# Properties predicted by machine learning for real and hypothetical materials

We ran ML-G0W0 with spin-orbit coupling on WSnO5 in P4/n, No. 85 and found that its predicted bandgap is 4.79 eV. When a-As30Si16Te54 is calculated with an ML model of a learned potential, the density is 4.79 g/cc. When amorphous Sn21Ge23Si8La48 alloy is calculated with ML-r2SCAN with HSE06's shift (remark: a learned potential made the glass; this method failed a lab check), the predicted optical gap E_opt from Tauc extrapolation is 1.77 eV. When amorphous SiO2/HfO2 with an oxide layer of 75% Ta and 25% Ra is calculated with ML-r2SCAN meta-GGA (remark: a learned potential made the glass; this method failed a lab check; the HfO2 is largely crystalline), the threshold voltage shift ΔVth is -0.555 V. We ran ML-r2SCAN meta-GGA on Rb3YAu3C2O11 in P2_12_12, No. 18 and found that its high-frequency dielectric constant is 3.66. When SrZr2ScPtRh3 in Cmm2, No. 35 is calculated with ML-r2SCAN meta-GGA, the predicted bandgap is 0.00 eV. When La2AuSn2 in C2/m, No. 12 is calculated with ML-r2SCAN meta-GGA, the G is 34.5 GPa. We ran ML-r2SCAN meta-GGA on amorphous 80.9SiO2–15.6La2O3–3.5TiO2 (mol%) (remark: a learned potential made the glass) and found that its formation energy is -3.15 eV atom⁻¹. We ran ML-r2SCAN meta-GGA on a-Ge0.73Mg0.27O0.957N0.515 (remark: a learned potential made the glass) and found that its predicted gap with tail states is 2.67 eV. When the Tb2Mn9Al12Fe3(104) surface in I4/mmm, No. 139 is calculated with ML-r2SCAN meta-GGA, the E_surf is 1.71 J m-2. When a-Si18Se13Te69 is calculated with ML-r2SCAN+D3 (remark: a learned potential made the glass), the predicted electronic band gap ignoring tail states is 1.16 eV. When Sc3Zn2In3 in Immm, No. 71 is calculated with ML-r2SCAN meta-GGA, the predicted bandgap is 0.00 eV. We ran ML-r2SCAN meta-GGA on the Mn2Si(210) surface in Pnma, No. 62 and found that its work function Φ is 4.51 eV. When amorphous 23.5Al2O3–28.4ZnO–28.4SnO2–19.8SiO2 (mol%) is calculated with ML-r2SCAN meta-GGA (remark: a learned potential made the glass), the ε(0) is 10.1. We ran ML-r2SCAN meta-GGA on a-Si0.88Ti0.12O1.381N0.413 (remark: a learned potential made the glass) and found that its formation energy is -2.42 eV atom⁻¹. We ran ML-r2SCAN meta-GGA on Sr10V6O25 in P-6 and found that its predicted bandgap is 2.47 eV.